Machine-learning estimates, not calculations

With ML-estimated HSE06, we obtain for Te migration by the vacancy mechanism in HfO2 (P21/c) (monoclinic, on O's site, paired with a vacancy of O, charge 0) a migration barrier of 3.39 eV.
Calculations on C-site Cd complexed with a C-on-Si antisite (CdC–CSi) in 4H-SiC (P63mc) with ML-estimated HSE06 yield a pairing energy (isolated defects minus complex) for Fermi level at the valence band maximum of 2.37 eV.